orthorhombic Ru₄SnCr₂Al (Pmm2) was studied in ML-r2SCAN, where its ε_2^inter(1.25 eV) equals 40.3.

Within ML-r2SCAN, monoclinic Rh₃Ni₂₁Mn₈ (P2₁) is found to have an ε_2^inter(1.25 eV) of 33.0.

cubic InPtRhSc (F4̄3m) was studied in ML-r2SCAN, where its ε_2^inter(1.25 eV) equals 13.5.

tetragonal PtNiAuGe₂ (I4̄m2) was studied in ML-r2SCAN, where its ε_2^inter(1.25 eV) equals 28.6.